Surrogate-model predictions

Within ML-estimated HSE06, the nearest-neighbour configuration of the N_i defect and one Ta atom in place of a host Sn atom in rutile SnO2 (remark: shallow levels aren't counted) is found to have a position of the +2/+1 level above the VBM of 1.48 eV.
The Mn_Ga-Li_i pair in beta-Ga2O3 was studied in ML-predicted HSE06 (remark: shallow levels aren't counted), where its +1/0 level, VBM-referenced equals 2.28 eV.